Rough figures, taken from calculations and perturbed at random

crystal  space group  system  method  remark  result
c-BN  -  beryllium–magnesium defect pair (Be$_{\mathrm{B}}$–Mg$_{\mathrm{B}}$)  approximate HSE06  -  binding energy of the complex (isolated defects minus complex) for (Be$_{\mathrm{B}}$–Mg$_{\mathrm{B}}$)$^{2-}$ from Be$_{\mathrm{B}}^{1-}$ + Mg$_{\mathrm{B}}^{1-}$ -0.37 eV
ZnGaInO$_4$  P2/m  fluorine–magnesium defect pair (F$_{\mathrm{O}}$–Mg$_{\mathrm{Zn}}$), modeled as an ordered alloy  approximate HSE06  -  binding energy of the complex (isolated defects minus complex) for neutral pair from neutral constituents 0.5 eV
ordered Hf$_{0.5}$Zr$_{0.5}$O$_2$  Pc  tungsten–yttrium defect pair (W$_{\mathrm{Hf}}$–Y$_{\mathrm{Zr}}$), modeled as an ordered alloy  approximate HSE06  some electrons of W_Hf–Y_Zr(-5) may be the host's own; some electrons of W_Hf(-4) may be the host's own  binding energy of the complex (isolated defects minus complex) for (W$_{\mathrm{Hf}}$–Y$_{\mathrm{Zr}}$)$^{5-}$ from W$_{\mathrm{Hf}}^{4-}$ + Y$_{\mathrm{Zr}}^{1-}$ -0.59 eV
wurtzite GaN  P63mc  Cd on Ga's site next to a vacancy of Ga  approximate HSE06  Cd_Ga–v_Ga(0) can rearrange into a lower defect; the host may rearrange around Cd_Ga–v_Ga(0); Cd_Ga–v_Ga can rearrange into a lower defect  binding energy of the complex (isolated defects minus complex) for (Cd$_{\mathrm{Ga}}$–V$_{\mathrm{Ga}}$)$^{0}$ from Cd$_{\mathrm{Ga}}^{1-}$ + V$_{\mathrm{Ga}}^{1+}$ 1.09 eV
monoclinic HfO$_2$  P2$_1$/c  indium–nitrogen defect pair (In$_{\mathrm{Hf}}$–N$_{\mathrm{O}}$)  approximate HSE06  -  binding energy of the complex (isolated defects minus complex) for (In$_{\mathrm{Hf}}$–N$_{\mathrm{O}}$)$^{4+}$ from In$_{\mathrm{Hf}}^{0}$ + N$_{\mathrm{O}}^{4+}$ 2.37 eV
zinc-blende SiC  -  boron–nitrogen defect pair (B$_{\mathrm{Si}}$–N$_{\mathrm{C}}$)  approximate HSE06  -  binding energy of the complex (isolated defects minus complex) for (B$_{\mathrm{Si}}$–N$_{\mathrm{C}}$)$^{0}$ from B$_{\mathrm{Si}}^{1-}$ + N$_{\mathrm{C}}^{1+}$ 1.03 eV
diamond cubic Si  -  germanium–phosphorus defect pair (Ge$_{\mathrm{Si}}$–P$_{\mathrm{Si}}$)  approximate HSE06  -  binding energy of the complex (isolated defects minus complex) for (Ge$_{\mathrm{Si}}$–P$_{\mathrm{Si}}$)$^{1+}$ from Ge$_{\mathrm{Si}}^{0}$ + P$_{\mathrm{Si}}^{1+}$ -0.2 eV
β-Ga2O3  C2/m  In on Ga's site next to N on O's site  approximate HSE06  -  binding energy of the complex (isolated defects minus complex) for (In$_{\mathrm{Ga}}$–N$_{\mathrm{O}}$)$^{1-}$ from In$_{\mathrm{Ga}}^{0}$ + N$_{\mathrm{O}}^{1-}$ 0.25 eV
2H-MoS$_2$  P6$_3$/mmc  carbon–tungsten defect pair (C$_{\mathrm{S}}$–W$_{\mathrm{Mo}}$)  approximate HSE06  -  binding energy of the complex (isolated defects minus complex) for neutral pair from neutral constituents 0.13 eV
wurtzite AlN  P63mc  Y on Al's site next to Zn on Al's site  approximate HSE06  -  binding energy of the complex (isolated defects minus complex) for (Y$_{\mathrm{Al}}$–Zn$_{\mathrm{Al}}$)$^{0}$ from Y$_{\mathrm{Al}}^{0}$ + Zn$_{\mathrm{Al}}^{0}$ 0.4 eV
rutile GeO2  P42/mnm  Al on Ge's site next to F on O's site  approximate HSE06  -  binding energy of the complex (isolated defects minus complex) for neutral pair from neutral constituents 4.22 eV
ZnTe  F$\bar{4}$3m  chlorine–hydrogen defect pair (Cl$_{\mathrm{Te}}$–H$_{\mathrm{i}}$)  approximate HSE06  -  binding energy of the complex (isolated defects minus complex) for (Cl$_{\mathrm{Te}}$–H$_{\mathrm{i}}$)$^{0}$ from Cl$_{\mathrm{Te}}^{1+}$ + H$_{\mathrm{i}}^{1-}$ 1.36 eV
corundum (Al$_2$O$_3$)  -  hafnium–oxygen defect pair (Hf$_{\mathrm{Al}}$–O$_{\mathrm{i}}$)  approximate HSE06  the host may rearrange around Hf_Al–O_i(-2)  binding energy of the complex (isolated defects minus complex) for (Hf$_{\mathrm{Al}}$–O$_{\mathrm{i}}$)$^{2-}$ from Hf$_{\mathrm{Al}}^{0}$ + O$_{\mathrm{i}}^{2-}$ 1.31 eV
α-quartz SiO2  P3221  P on Si's site next to a vacancy of O  approximate HSE06  -  binding energy of the complex (isolated defects minus complex) for Fermi level at the conduction band minimum 0.76 eV
monoclinic ZrO2  P21/c  Al on Zr's site next to Al on Zr's site  approximate HSE06  -  binding energy of the complex (isolated defects minus complex) for (Al$_{\mathrm{Zr}}$–Al$_{\mathrm{Zr}}$)$^{2-}$ from Al$_{\mathrm{Zr}}^{1-}$ + Al$_{\mathrm{Zr}}^{1-}$ -0.02 eV
zinc-blende Si$_{0.5}$Ge$_{0.5}$  -  boron–phosphorus defect pair (B$_{\mathrm{Ge}}$–P$_{\mathrm{Si}}$), modeled as an ordered alloy  approximate HSE06  P_Si(+1) can rearrange into a lower defect  binding energy of the complex (isolated defects minus complex) for neutral pair from neutral constituents 1.59 eV
alpha-SnO  -  indium–vacancy defect pair (In$_{\mathrm{Sn}}$–V$_{\mathrm{Sn}}$)  approximate HSE06  -  binding energy of the complex (isolated defects minus complex) for Fermi level at the valence band maximum 0.58 eV
cubic Y$_2$O$_3$  Ia$\bar{3}$  zirconium–vacancy defect pair (Zr$_{\mathrm{Y}}$–V$_{\mathrm{Y}}$)  approximate HSE06  the host may rearrange around Zr_Y–v_Y(+1)  binding energy of the complex (isolated defects minus complex) for (Zr$_{\mathrm{Y}}$–V$_{\mathrm{Y}}$)$^{1+}$ from Zr$_{\mathrm{Y}}^{1+}$ + V$_{\mathrm{Y}}^{0}$ 0.67 eV
beta-Si$_3$N$_4$  -  carbon–silicon defect pair (C$_{\mathrm{N}}$–Si$_{\mathrm{N}}$)  approximate HSE06  -  binding energy of the complex (isolated defects minus complex) for (C$_{\mathrm{N}}$–Si$_{\mathrm{N}}$)$^{2-}$ from C$_{\mathrm{N}}^{1-}$ + Si$_{\mathrm{N}}^{1-}$ 0.03 eV
zinc-blende GaAs  -  zinc–vacancy defect pair (Zn$_{\mathrm{Ga}}$–V$_{\mathrm{Ga}}$)  approximate HSE06  Zn_Ga–v_Ga can rearrange into a lower defect; v_Ga can rearrange into a lower defect  binding energy of the complex (isolated defects minus complex) for (Zn$_{\mathrm{Ga}}$–V$_{\mathrm{Ga}}$)$^{3-}$ from Zn$_{\mathrm{Ga}}^{1-}$ + V$_{\mathrm{Ga}}^{2-}$ 0 eV
alpha-Ge  -  nitrogen–phosphorus defect pair (N$_{\mathrm{Ge}}$–P$_{\mathrm{Ge}}$)  approximate HSE06  -  binding energy of the complex (isolated defects minus complex) for neutral pair from neutral constituents 1.45 eV